Estimates for ideal, clean interfaces

| crystal | method | remark | W<sub>sep</sub> [J m-2] |
|---|---|---|---|
| trigonal Ti<sub>2</sub>O(0001) covered by cubic TmMg(100) | surrogate r2SCAN+rVV10 | - | 3.37 |
| β-BiF<sub>3</sub>(010) covered by hexagonal Ti(10-10) | surrogate r2SCAN+rVV10 | this method failed a lab check: work of separation | 3.11 |
| tetragonal MgSiAs<sub>2</sub>(110) covered by cubic LaS(100) | surrogate r2SCAN+rVV10 | this method failed a lab check: work of separation | 1.31 |
| P63/mmc NbSe2(0001) on F-43m SiC(110) | surrogate r2SCAN+rVV10 | this method failed a lab check: work of separation | 0.71 |
| cubic YPt<sub>3</sub>(111) covered by 3C-Ag(111) | surrogate r2SCAN+rVV10 | - | 2.77 |
| Fm-3m Au(110) on I4/mmm PbF4(001) | surrogate r2SCAN+rVV10 | this method failed a lab check: work of separation | 0.92 |
| P63/mmc Tl(10-11) on Pnnm OsSb2(110) | surrogate r2SCAN+rVV10 | this method failed a lab check: work of separation | 1.04 |
| I4/mmm Pa(110) on P63/mmc Al5C3N(0001) | surrogate r2SCAN+rVV10 | this method failed a lab check: work of separation | 2.49 |
| Fm-3m Au(111) on Fd-3m LaNi2(100) | surrogate r2SCAN+rVV10 | - | 2.89 |
| I4/mmm Pt2Si(101) on Pm-3m ErMg(110) | surrogate r2SCAN+rVV10 | - | 3.54 |
| rhombohedral ZnTiO<sub>3</sub>(10-14) covered by face-centered cubic Pd(111) | surrogate r2SCAN+rVV10 | this method failed a lab check: work of separation | 1.29 |
| Fm-3m ZrN(100) on P42/mnm IrO2(100) | surrogate r2SCAN+rVV10 | - | 3.95 |
| rhombohedral TlBiTe<sub>2</sub>(0001) covered by hexagonal Hf<sub>5</sub>Si<sub>3</sub>(0001) | surrogate r2SCAN+rVV10 | this method failed a lab check: work of separation | 1.53 |
| hexagonal LaZn<sub>5</sub>(10-10) covered by hexagonal Co(0001) | surrogate r2SCAN+rVV10 | - | 3.06 |
| hexagonal SrAs(10-10) covered by cubic RuAl(110) | surrogate r2SCAN+rVV10 | this method failed a lab check: work of separation | 2.29 |
| TiSi<sub>2</sub>(010) [Fddd] covered by tetragonal YB<sub>4</sub>(110) | surrogate r2SCAN+rVV10 | - | 2.77 |
| Ni(001) on CaTiO3(001) (orthorhombic perovskite structure) | surrogate r2SCAN+rVV10 | this method failed a lab check: a work of adhesion's change between two substrates | 1.6 |
| I41/amd ScVO4(101) on P-4m2 AlInP2(001) [zincblende (100)] | surrogate r2SCAN+rVV10 | - | 0.89 |
| monoclinic HfZrO<sub>4</sub>(10-2) [ferroelectric hafnia (210)] covered by tetragonal CuBSe<sub>2</sub>(101) | surrogate r2SCAN+rVV10 | - | 1.26 |
| Os(0001) on HfO2(110) (polar orthorhombic hafnia structure) | surrogate r2SCAN+rVV10 | this method failed a lab check: a work of adhesion's change between two substrates | 1.93 |
| tetragonal AgTaF<sub>6</sub>(001) covered by tetragonal Zr<sub>3</sub>GeO<sub>8</sub>(001) | surrogate r2SCAN+rVV10 | - | 0.65 |
| cubic ZnTe(111)A covered by cubic LaNi<sub>2</sub>(111) | surrogate r2SCAN+rVV10 | this method failed a lab check: work of separation | 1.67 |
| orthorhombic CsCuO(110) covered by hexagonal WC(11-20) | surrogate r2SCAN+rVV10 | this method failed a lab check: work of separation | 0.61 |
| NaCl-type NaI(110) covered by rhombohedral Ni<sub>3</sub>C(01-12) | surrogate r2SCAN+rVV10 | this method failed a lab check: work of separation | 0.98 |
| tetragonal TaAs(101) covered by γ-Ni(100) | surrogate r2SCAN+rVV10 | - | 3.78 |
| cubic HfW<sub>2</sub>(111) covered by trigonal TiSe<sub>2</sub>(0001) | surrogate r2SCAN+rVV10 | - | 2.56 |
| Pm-3m TiTc(100) on I4/mmm Pt2Si(101) | surrogate r2SCAN+rVV10 | - | 3.61 |
| tetragonal HgCdTe<sub>2</sub>(100) [zincblende (110)] covered by tetragonal LaOF(100) | surrogate r2SCAN+rVV10 | - | 0.44 |
| tetragonal NbP(001) covered by hexagonal Be(0001) | surrogate r2SCAN+rVV10 | - | 4.07 |
| Cmcm ZrGe2(021) on I4/mmm TaNi2(110) | surrogate r2SCAN+rVV10 | - | 3.2 |
| hexagonal Dy(10-10) covered by L12 Ni<sub>3</sub>Si(110) | surrogate r2SCAN+rVV10 | - | 3.94 |
| orthorhombic PdGe(011) covered by TiAl3-type NbGa<sub>3</sub>(001) | surrogate r2SCAN+rVV10 | - | 2.1 |